ML estimates for materials that may not exist.

We ran an ML model of a learned potential on a-Ga0.07Si0.1Te0.33Se0.5 and found that its mass per unit volume is 4.52 g/cm³.